Machine-learning estimates, not calculations

According to ML-r2SCAN+rVV10, the P21/c ZnAs2(100)/P4/nmm CaHBr(001) interface has an interface separation energy of 0.2 J m⁻².
At the ML-r2SCAN+rVV10 level, the Pnnm PtGe2(010)/Fm-3m Yb(110) interface shows an interface separation energy of 2.3 J m⁻².
At the ML-r2SCAN+rVV10 level, the R3m NiS(02-21)/Pm-3m SrMg(110) interface shows an interface separation energy of 2.5 J m⁻².
According to ML-r2SCAN+rVV10, Fm-3m Au(100) on Immm Nb3B4(001) has an interface separation energy of 3.6 J m⁻².
According to ML-r2SCAN+rVV10, the Pm-3m CsBr(100)/C2/m BaBiO3(10-1) interface has an interface separation energy of 0.5 J m⁻².
According to ML-r2SCAN+rVV10, the I4/mcm Ta2B(101)/R-3m NaInS2(10-14) interface (remark: this method failed a lab check: work of separation) has an interface separation energy of 2.3 J m⁻².
According to ML-r2SCAN+rVV10, the Immm Ti3B4(001)/P63/mmc AuSn(0001) interface has an interface separation energy of 3.1 J m⁻².
At the ML-r2SCAN+rVV10 level, the Pm-3m KMgF3(100)/P63/mmc MoSe2(0001) interface shows an interface separation energy of 0.4 J m⁻².
At the ML-r2SCAN+rVV10 level, the P4/mmm TaRu(110)/Cmce CoGe2(110) interface shows an interface separation energy of 4.2 J m⁻².
According to ML-r2SCAN+rVV10, the Fm-3m Ir(100)/P42/mnm RuO2(110) interface has an interface separation energy of 2.8 J m⁻².
At the ML-r2SCAN+rVV10 level, the Pnma TiB(001)/I-42d AgInSe2(103) interface (remark: this method failed a lab check: work of separation) shows an interface separation energy of 2.5 J m⁻².
At the ML-r2SCAN+rVV10 level, the P63/mmc NiAs(10-10)/F-43m BeSe(110) interface (remark: this method failed a lab check: work of separation) shows an interface separation energy of 1 J m⁻².
At the ML-r2SCAN+rVV10 level, the P6/mmm BaAg5(10-10)/P-3m1 Ho2O2Se(01-11) interface (remark: this method failed a lab check: work of separation) shows an interface separation energy of 1.2 J m⁻².
According to ML-r2SCAN+rVV10, P4/mmm PdHg(101) on P42/mnm RuO2(110) has an interface separation energy of 1.2 J m⁻².
At the ML-r2SCAN+rVV10 level, La(001) on top of rock salt-type ZrN(110) (remark: this method has passed no lab check, and failed one on pairs that react) shows a work of interfacial separation per unit area of 2.9 J m⁻².
At the ML-r2SCAN+rVV10 level, the Imma Zn2SnO4(101) [spinel (111)]/P42/nmc ZrO2(101) interface shows an interface separation energy of 1 J m⁻².
At the ML-r2SCAN+rVV10 level, the Cmc21 WP2(010)/Pm-3m PdCu3(100) interface shows an interface separation energy of 2.4 J m⁻².
At the ML-r2SCAN+rVV10 level, the P63/mmc Hf(10-10)/P63mc CdBr2(0001) interface (remark: this method failed a lab check: work of separation) shows an interface separation energy of 0.7 J m⁻².
At the ML-r2SCAN+rVV10 level, Au(111) on top of CrB-type VB(111) (remark: this method has passed no lab check, and failed one on pairs that react) shows a work of interfacial separation per unit area of 3 J m⁻².
At the ML-r2SCAN+rVV10 level, the I4/mcm W5Si3(100)/Cmc21 Ge2ON2(010) interface (remark: this method failed a lab check: work of separation) shows an interface separation energy of 2.7 J m⁻².
According to ML-r2SCAN+rVV10, Fd-3m Ge(100) on P4/mmm K2PtCl4(111) has an interface separation energy of 0.4 J m⁻².
According to ML-r2SCAN+rVV10, Au(111) on top of CuAl2-type Ta2Si(101) (remark: this method has passed no lab check, and failed one on pairs that react) has a work of interfacial separation per unit area of 3 J m⁻².
According to ML-r2SCAN+rVV10, the Im-3m K(100)/Ima2 Sr2In2O5(100) interface (remark: this method failed a lab check: work of separation) has an interface separation energy of 2.1 J m⁻².
At the ML-r2SCAN+rVV10 level, Pmmn Ag3Sn(001) on Pm-3m PrMg(100) shows an interface separation energy of 2.1 J m⁻².
At the ML-r2SCAN+rVV10 level, the Pnnm CrB4(001)/Fd-3m Si(110) interface (remark: this method failed a lab check: work of separation) shows an interface separation energy of 3.2 J m⁻².
At the ML-r2SCAN+rVV10 level, the Pnma IrSi(011)/Cmcm NiB(010) interface shows an interface separation energy of 2.8 J m⁻².
According to ML-r2SCAN+rVV10, Fm-3m K2Se(110) on P-3m1 Er2O2Se(01-11) has an interface separation energy of 0.4 J m⁻².
At the ML-r2SCAN+rVV10 level, Ce(111) on top of orthorhombic perovskite-type NaTaO3(010) (remark: this method failed a lab check: a work of adhesion's change between two substrates) shows a work of interfacial separation per unit area of 1.2 J m⁻².
At the ML-r2SCAN+rVV10 level, the Fm-3m Co2MnSi(110)/Im-3m Cs(110) interface shows an interface separation energy of 1 J m⁻².
According to ML-r2SCAN+rVV10, the P4/mmm Ba2Nb5O9(001)/P-43m Cu3NbSe4(100) interface (remark: this method failed a lab check: work of separation) has an interface separation energy of 1.5 J m⁻².
At the ML-r2SCAN+rVV10 level, the I4/mmm Tb2O2Te(103)/F-43m InP(110) interface shows an interface separation energy of 0.7 J m⁻².
At the ML-r2SCAN+rVV10 level, I4/mcm Co2B(101) on C2/c BiVO4(110) (remark: this method failed a lab check: work of separation) shows an interface separation energy of 1.3 J m⁻².